A fitted model's guesses for possibly hypothetical materials (not simulated directly).

Within ML-r2SCAN+rVV10, lithium(110) [Im3̄m] on an AlInAs₂(112) [P4̄m2] [zincblende (110)] substrate (remark: this method failed a lab check) is found to have a work per unit area to separate the interface into two free surfaces of 1.58 J/m2.
Within ML-r2SCAN+rVV10, FeCo(110) [Pm3̄m] on a zinc selenide (100) [F4̄3m] substrate (remark: this method failed a lab check) is found to have a work per unit area to separate the interface into two free surfaces of 1.90 J/m2.
Within ML-r2SCAN+rVV10, barium tungstate (101) [I4₁/a] on a copper indium sulfide (110) [I4̄2d] substrate (remark: this method failed a lab check) is found to have a work per unit area to separate the interface into two free surfaces of 0.60 J/m2.
Within ML-r2SCAN+rVV10, LiZn(111) [Fd3̄m] on a lithium chloride (100) [Fm3̄m] substrate (remark: this method failed a lab check) is found to have a work per unit area to separate the interface into two free surfaces of 0.33 J/m2.
gold(111) [Fm3̄m] on a Ti₃AlC(100) [Pm3̄m] substrate was studied in ML-r2SCAN+rVV10 (remark: this method failed a lab check), where its work per unit area to separate the interface into two free surfaces equals 3.15 J/m2.
Within ML-r2SCAN+rVV10, tristrontium silicate (110) [P4/ncc] on a gallium oxide (0001) [R3̄c] substrate (remark: this method failed a lab check) is found to have a work per unit area to separate the interface into two free surfaces of 1.74 J/m2.
Within ML-r2SCAN+rVV10, P63/mmc Tm(10-10) on P63/mmc Ta2AlC(0001) (remark: this method failed a lab check) is found to have a work per unit area to separate the interface into two free surfaces of 3.39 J/m2.
copper(111) [Fm3̄m] on a calcium magnesium nitride (0001) [P3̄m1] substrate, lattice match 2 was studied in ML-r2SCAN+rVV10 (remark: this method failed a lab check), where its work per unit area to separate the interface into two free surfaces equals 1.22 J/m2.